compound & symmetry & theory & resistivity at 300 K [μΩ cm] \\
\hline
Ce₃N₂ & P3̄m1, trigonal & ML-r²SCAN & 48 \\